Estimated by a model fitted to DFT

4H-SiC, nearest-neighbour configuration of the C interstitial and the F-on-C substitution
functional: surrogate HSE06
remark: shallow levels aren't counted
transition level above valence band (0/-1): 2.63 eV